Estimates, from a fitted model

For each compound: ML-estimated band gap [eV]; ML-estimated Debye θ [K]
BaLuCu3S4 (Ama2): 2.03 277
tungsten trisulphide: 1.58 212
SrSn0.5Al0.5O3: 4.63 570
TaCl0.7O2F0.3: 3.69 302
RbSr2SmTe2Se2: 2.53 197
BiBr2.97Cl0.03: 2.58 114
Ba0.4O6Sr1.6TaY: 4.69 441
SrSe0.85Te0.15O4 (P21/c): 4.23 342
Sn0.96Ti0.04O2: 3.90 555
CoGeS: 0.40 520
BaSb4O6F2: 3.36 234
KCuSn0.95Bi0.05Se3: 1.20 176
Sc0.21Ga0.79P: 2.02 386
Na2Ga4Te4Se3: 1.75 171
Zn0.95Cd0.05Se: 2.59 270
Pd0.6Pt0.4S: 0.89 247